Estimates, from a fitted model

Columns: ML-estimated fundamental band gap [eV]; ML-estimated enthalpy of formation ΔH_f [eV/atom]; ML-estimated bulk modulus K [gigapascals]; ML-estimated heat conductivity [W/(m K)]
Al3As3Sb4Se9Zn3 = 1.51 -0.57 34.6 1.0
NNb2O5Sc = 2.52 -2.9 197 3.1
Li2Ga2Ge0.8Si0.2S6 = 3.67 -1.0 37.0 2.5
LaS5SbTlY = 1.66 -1.5 44.4 0.74
Ba2CuO3 = 1.35 -2.3 95 2.0
ScMn0.15Cu0.85Ca0.05O2 = 3.34 -2.7 155 3.9
Cs2SnI4.77Cl1.23 = 1.56 -1.2 10.1 0.40
HgPd2Se1.5S1.5 = 0.99 -0.33 60 1.1
Cd0.0501Zn0.9519Te0.97Sb0.028 = 2.11 -0.58 48.8 5.2
Cl3Hg4P2 [Pbca] = 2.09 -0.51 32.5 0.8
As5Ge2Rb3S18 = 2.45 -0.46 16.7 1.0
CdS0.4Te0.6 = 1.51 -0.60 49.9 2.4
AuCeSe3 = 0.95 -1.1 48.3 0.8
C2Cl2FeN2 = 3.62 -0.19 17.6 3.0
Fe2In2S5 = 1.57 -0.66 54 2.3
Ba0.04Sr0.96CeN2 = 1.78 -1.4 106 5.0